Properties predicted by machine learning for known or invented materials (not simulated directly).

According to ML-HSE06 hybrid DFT, Si11As4 (C2/m, no. 12) has an estimated band gap of 1.1 eV.
At the ML-r2SCAN+rVV10 level, PaSc2Cs2S6 (P1, no. 1) shows a bulk modulus of 38 GPa.
According to ML-r2SCAN+rVV10, SnLi2I6 (P-31m, no. 162) has a mean electron effective mass of 0.5 m_e.
At the ML-r2SCAN meta-GGA level, CuAl9MnSmO13F3 (P-1, no. 2) (remark: 4f levels left out) shows an estimated band gap of 1.1 eV.
At the ML-r2SCAN with HSE06's shift level, a-BaLaHfON (25.5 at.% Ba, 20.4 at.% La, 5.1 at.% Hf, 14.7 at.% O and 34.3 at.% N) (remark: a learned potential made the glass; this method failed a lab check) shows an estimated Tauc gap of 2.4 eV.
According to ML-r2SCAN+rVV10 with HSE06 band edges, bcc Ra(100) deposited on C-type Lu2O3(110) (remark: this method failed a lab check) has an electron barrier of 1.0 eV.
At the ML-r2SCAN meta-GGA level, copper in titanium at 700 K shows a free energy of segregation to grain boundaries of -0.4 eV.
According to ML-r2SCAN meta-GGA, KMoO2F3 (Imma) has a static dielectric constant of 7.